Machine-learning estimates, not calculations

[ML-predicted r²SCAN+rVV10] Li(110) on an α-cristobalite-structured SiO2(101) substrate (remark: this method failed a lab check: a work of adhesion's change between two substrates): work of separation = 0.42 J/m²
[ML-predicted r²SCAN+rVV10] Fm-3m Na2S(110) on P21/m ZrS3(001): work of separation = 0.33 J/m²
[ML-predicted r²SCAN+rVV10] CoAl(110) on WO3(010) (monoclinic tungsten trioxide structure) (remark: this method failed a lab check: a work of adhesion's change between two substrates): work of separation = 1.03 J/m²
[ML-predicted r²SCAN+rVV10] cubic RuAl(100) deposited on hexagonal Pt2Si3(10-10): work of separation = 4.93 J/m²
[ML-predicted r²SCAN+rVV10] Ce(001) on ZnO(10−10) (wurtzite structure) (remark: this method failed a lab check: a work of adhesion's change between two substrates): work of separation = 2.19 J/m²
[ML-predicted r²SCAN+rVV10] I41/amd MoB(001) on Pnna GeAsSe(001) (remark: this method failed a lab check: work of separation): work of separation = 0.92 J/m²
[ML-predicted r²SCAN+rVV10] rhombohedral Sb(01-15) deposited on tetragonal LaCuOS(001) (remark: this method failed a lab check: work of separation): work of separation = 0.91 J/m²
[ML-predicted r²SCAN+rVV10] rhombohedral PdCoO2(01-12) deposited on trigonal Co2AlSi2(0001): work of separation = 2.25 J/m²
[ML-predicted r²SCAN+rVV10] Pnma FeB(001) on Fm-3m InTe(100): work of separation = 1.43 J/m²
[ML-predicted r²SCAN+rVV10] tetragonal ZnGa2Se4(100) deposited on cubic ZnAl2O4(100): work of separation = 1.19 J/m²
[ML-predicted r²SCAN+rVV10] P63/mmc Ti(10-10) on R-3m Ge4As2Te7(0001) (remark: this method failed a lab check: work of separation): work of separation = 3.04 J/m²
[ML-predicted r²SCAN+rVV10] rhombohedral CuCrO2(1-102) deposited on cubic Mg2GeO4(110): work of separation = 1.05 J/m²
[ML-predicted r²SCAN+rVV10] tetragonal NbAs(103) deposited on hexagonal LaSeF(10-10) (remark: this method failed a lab check: work of separation): work of separation = 0.64 J/m²
[ML-predicted r²SCAN+rVV10] Fm-3m YSe(100) on I4/mmm Ca4Bi2O(001) (remark: this method failed a lab check: work of separation): work of separation = 0.51 J/m²
[ML-predicted r²SCAN+rVV10] tetragonal MnO2(110) deposited on tetragonal RbN3(101): work of separation = 0.94 J/m²
[ML-predicted r²SCAN+rVV10] cubic La(111) deposited on hexagonal GaN(0001)A (remark: this method failed a lab check: work of separation): work of separation = 3.7 J/m²
[ML-predicted r²SCAN+rVV10] In(101) on a NbB(111) substrate (remark: this method has passed no lab check, and failed one on pairs that react): work of separation = 2.33 J/m²
[ML-predicted r²SCAN+rVV10] hexagonal WC(10-10) deposited on tetragonal Sn(110): work of separation = 2.12 J/m²
[ML-predicted r²SCAN+rVV10] rhombohedral Bi2Te2S(0001) deposited on trigonal MgBr2(0001): work of separation = 0.18 J/m²
[ML-predicted r²SCAN+rVV10] rhombohedral GaGeTe(0001) deposited on SiO2(001) (P41212): work of separation = 0.57 J/m²
[ML-predicted r²SCAN+rVV10] cubic HfMo2(111) deposited on hexagonal Ni3N(0001): work of separation = 5.26 J/m²
[ML-predicted r²SCAN+rVV10] hexagonal NbSe2(0001) deposited on rhombohedral Ni3Se2(10-11): work of separation = 0.69 J/m²
[ML-predicted r²SCAN+rVV10] orthorhombic PdF4(110) deposited on rhombohedral La4Ti3O12(0001): work of separation = 1.41 J/m²
[ML-predicted r²SCAN+rVV10] TiAl(101) on a β-silicon nitride-structured Si3N4(10−10) substrate (remark: this method failed its lab check): work of separation = 3.05 J/m²